Surrogate-model predictions

- Cmcm CaAg(010) on P4/mbm YB4(100): ML-r²SCAN+rVV10 work of interfacial separation 1.94 J m-2
- ZrW₂(100) on a Pt(110) substrate: ML-r²SCAN+rVV10 work of interfacial separation 6.47 J m-2
- VNi₃(001) on a Bi₂Se₃(0001) substrate: ML-r²SCAN+rVV10 (remark: this method failed a lab check: work of separation) work of interfacial separation 2.24 J m-2
- Ga₇Te₁₀(011̄2) on a K₂SnCl₆(110) substrate: ML-r²SCAN+rVV10 work of interfacial separation 0.31 J m-2